# Estimates from a network trained on simulations for known or invented materials (not simulated directly)

## orthorhombic Bi1 Cu1 Te2 (Pnma)
ML-r2SCAN+rVV10 results
bulk modulus K: 40.2 GPa

## monoclinic C16H14CaO8 (C2/c)
ML-r2SCAN+rVV10 results
bulk modulus K: 21.0 GPa

## orthorhombic Ag3 Ba1 La1 (Cmcm)
ML-r²SCAN results
bulk modulus K: 40.2 GPa

## Ta3Co3Ir2PdPt (Cmc21)
ML-r²SCAN results
bulk modulus K: 251 GPa

## monoclinic Bi2 Ir3 Ta3 (P2_1/c)
ML-GGA-PBEsol results
bulk modulus K: 87 GPa

## tetragonal In1 Sr4 (I4/m)
ML-r²SCAN results
bulk modulus K: 16.1 GPa

## hexagonal C2 Mn1 Zr3 (P6_3/mmc)
ML-GGA-PBEsol results
bulk modulus K: 163 GPa

## NiMn2Ge4O12 (P-1)
ML-r2SCAN+U results
bulk modulus K: 112 GPa

## monoclinic Cd1 In2 P4 Si1 (P2)
ML-r²SCAN results
bulk modulus K: 75 GPa

## orthorhombic Dy2 Eu1 N6 P2 W1 (Cmcm)
ML-r²SCAN results
bulk modulus K: 177 GPa

## tetragonal La5 Se8 Tl1 (I-4)
ML-r2SCAN+rVV10 results
bulk modulus K: 62 GPa

## monoclinic Mg11 Ni12 O24 Sr1 (Cm)
ML-r2SCAN+U results
bulk modulus K: 178 GPa

## trigonal Br1 Cl1 Cr2 Se2 (P3m1)
ML-r2SCAN+rVV10 results
bulk modulus K: 32.7 GPa

## La12Si4Te3As3S2 (R-3m)
ML-r2SCAN+rVV10 results
bulk modulus K: 66 GPa

## cubic Ge5 Ir5 Te4 Y1 (F-43m)
ML-r2SCAN+rVV10 results
bulk modulus K: 135 GPa

## orthorhombic Ce3 O8 Pu1 (Cmmm)
ML-r2SCAN+rVV10 results
bulk modulus K: 193 GPa